These calculated values have been blurred a little, so none is exact.

What does approximate r²SCAN give for the E(Ga site, 2nd GaAs atomic layer) − E(main interface site) of Si in place of Ga or In at the interface of In0.5Ga0.5P on GaAs(001) (1.56×10¹⁴ per cm²)? about 0.14 eV.
In the case of an interstitial hydrogen atom at the interface of Al0.25Ga0.75N grown on (0001)-oriented GaN (2.85×10¹⁴/cm²), the interfacial interstitial energy relative to the main interface site from approximate HSE is 0.02 eV.
As for Tl replacing Ge or Si at the interface between Ge and the Si(110) substrate (1.59×10¹⁴/cm²), the dopant energy on the Ge lattice site in the second Ge atomic layer from the interface, relative to the primary interface site with approximate HSE comes out at about -0.02 eV.
Checked the approximate r²SCAN energy on the Ga site in the third GaN atomic layer relative to the main interface site for Sc replacing Ga or In at the interface of In0.25Ga0.75N grown on GaN(0001) (2.85×10¹⁴/cm²) (remark: a nearly equal site gives another shift) and got about 0.05 eV.
In this work, the dopant energy on the Si lattice site in the second Si atomic layer from the interface, relative to the primary interface site for Se replacing Ge or Si at the interface between Ge and the Si(001) substrate (1.69×10¹⁴/cm²) at the approximate r²SCAN level is about 0.1 eV.
As for Sb replacing As at the interface between Al0.25Ga0.75As and the GaAs(001) substrate (1.56×10¹⁴/cm²), the energy with respect to the principal interfacial site when replacing As in the eighth atomic plane of GaAs with approximate r²SCAN comes out at 0.01 eV.
The approximate r²SCAN result for the E_rel (Al site, AlN interior, main interface site = 0) of Sn replacing Al or Ga at the interface of AlN grown on GaN(0001) (2.85×10¹⁴/cm²) is about 0.30 eV.
Estimated E(Ge site, 2nd Si0.75Ge0.25 atomic layer) − E(main interface site) for an interfacial Sb_Ge or Sb_Si defect in the Si0.75Ge0.25/Si(001) heterostructure (1.69×10¹⁴/cm²) (remark: the alloy is an ordered stand-in) (approximate r²SCAN): 0.00 eV.
With exchange and correlation described by approximate r²SCAN, the E_rel (Ga site, In0.5Ga0.5As interior, main interface site = 0) for Al replacing Ga or In at the interface of In0.5Ga0.5As grown on InP(001) (1.43×10¹⁴/cm²) is about 0.18 eV.
In the approximate r²SCAN description of Be replacing Ga or In at the interface of In0.25Ga0.75As grown on GaAs(001) (1.56×10¹⁴/cm²), the E_rel (Ga site, GaAs interior, main interface site = 0) is about 0.1 eV.
Q: What is the approximate r²SCAN E_rel of an interstitial in the Si0.25Ge0.75 interior vs. the main interface site for interstitial Cu at the Ge/Si0.25Ge0.75(001) interface (1.59×10¹⁴/cm²) (remark: another sort of site lies lower; the alloy is an ordered stand-in)? A: about -0.1 eV.
Estimated E(Ge site, 2nd Si0.5Ge0.5 atomic layer) − E(main interface site) for Ga in place of Ge or Si at the interface of Si0.5Ge0.5 on Si(001) (1.69×10¹⁴ per cm²) (remark: the alloy is an ordered stand-in) (approximate r²SCAN): about 0.09 eV.
Modelling an interstitial fluorine atom at the interface of Al0.25Ga0.75N grown on (0001)-oriented GaN (2.85×10¹⁴/cm²) with approximate r²SCAN, one finds that the E_rel of an interstitial in the GaN interior vs. the main interface site is about 0.2 eV.
